Estimates, from a fitted model

The ML-estimated C_44 of CuIF has a value of 9.9 gigapascals.

The ML-estimated band gap of Na4N6 has a value of 2.97 eV.